According to ML-r²SCAN+rVV10 with HSE06 band edges, monolayer GaTe on NbSe2 (remark: this method failed a lab check) has an n-type Schottky barrier height of 1.7 eV. According to ML-r²SCAN+rVV10, the Nb2MoS6 homobilayer (remark: this method failed a lab check) has an interlayer separation energy of 0.37 J m-2. According to ML-DFT (r2SCAN), Sn2Ni3CuAl2 (space group P-4m2) has a modulus of elasticity in shear of 56 GPa. According to ML-r²SCAN+U, Ba8PrCr7F40 (space group P1) (at 300 K) has a κ_lat without phonon-isotope scattering of 1.0 W m⁻¹ K⁻¹.